Surrogate-model predictions

At the ML-HSE level, a Nb_Cu-La_Cu pair in cubic Cu2O (Pn-3m) shows a binding energy Eb (isolated defects minus complex) for neutral defects of 0.49 eV.